Estimated by a model fitted to DFT

At the estimated r2SCAN+rVV10 level, P4/mbm Hf3Si2(111) on P63mc AlN(10-10) (remark: this method failed a lab check: work of separation) shows a separation work of 2.79 J/m2.

According to estimated r2SCAN+rVV10, Im-3m Nb (110) grown on Pnma Ni3B (001) has a separation work of 4.67 J/m2.

According to estimated r2SCAN+rVV10, Pm-3m Cu3Au (110) grown on P2_1/m ZrSe3 (001) (remark: this method failed a lab check: work of separation) has a separation work of 1.43 J/m2.

At the estimated r2SCAN+rVV10 level, P6_3/mmc Mo2GaC (0001) grown on C2/m TaSb2 (001) shows a separation work of 4.45 J/m2.